Rough figures, taken from calculations and perturbed at random.

In the approximate HSE06 hybrid DFT description of the Nb–vacancy complex (Nb(Ti)–V(O)) in tetragonal O₃SrTi (remark: sensitive to the host's soft mode; the perfect host can distort, which the reference lacks), the association energy for neutral pair from neutral constituents (energy released on pairing) is about -0.3 eV.
Checked the approximate r2SCAN+rVV10 with HSE06 band edges conduction-band edge of LaOBr above that of LaOI for 1L-LaOBr/1L-LaOI and got 0.0 eV.
[approximate r2SCAN meta-GGA] The dopant energy at the interface relative to that in bulk GaAs for O_As or O_P at the In₀.₅Ga₀.₅P/GaAs(001) interface (0.78×10¹⁴ per cm²) is about -0.5 eV.
In approximate r2SCAN meta-GGA, the diffusion activation energy associated with diffusion of the Ru(Pt)-V(Pt) complex in fcc Pt (remark: The final single points moved r2SCAN's barrier by -0.27 eV, so it depends on the k-points, or on which electronic state a run finds) is 2.6 eV.
The entry for the Sr–Y complex (Sr(Hf)–Y(Hf)) in HfO₂ (Pca2₁) records the approximate HSE06 hybrid DFT association energy for neutral pair from neutral constituents (energy released on pairing) as 0.98 eV.
System: the Si₀.₇₅Ge₀.₂₅/Si(110) heterojunction with Ga on an interfacial Ge or Si site (1.19×10¹⁴ per cm²) (remark: the alloy is an ordered stand-in); functional: approximate HSE06 hybrid DFT; energy of the Si-site substitutional defect in the first atomic layer on the Si₀.₇₅Ge₀.₂₅ side, relative to the primary interface site: about 0.07 eV.
The association energy for neutral pair from neutral constituents (energy released on pairing) for the As–C complex (As(Si)–C(O)) in quartz (O₂Si) (P3₂21) (remark: As_Si–C_O can rearrange into a lower defect), according to approximate HSE06 hybrid DFT, is 3.91 eV.
Result for the Zr–vacancy complex (Zr(Ga)–V(O)) in monoclinic Ga₂O₃, approximate r2SCAN meta-GGA level, E(+1/0) - E_VBM: about 3.3 eV.
If you need the association energy for P(Se)⁻¹ + V(W)⁰ -> (P(Se)-V(W))⁻¹ (energy released on pairing) for the P–vacancy complex (P(Se)–V(W)) in 2H-Se₂W (P6₃/mmc) (remark: P_Se–v_W can rearrange into a lower defect), approximate HSE06 hybrid DFT gives 1.09 eV.
Next is the Li–N complex (Li(Mg)–N(O)) in MgO (Fm3̄m), where approximate r2SCAN meta-GGA puts the association energy for Li(Mg)⁻¹ + N(O)⁻¹ -> (Li(Mg)-N(O))⁻² (energy released on pairing) at about -0.52 eV.
For the W–O complex (W(Hf)–Oᵢ) in monoclinic HfO₂ (remark: W_Hf–O_i(+2) is lower with its parts further apart), the metastable E_CBM - E(+2/+1) expected from approximate HSE06 hybrid DFT is about 3.5 eV.
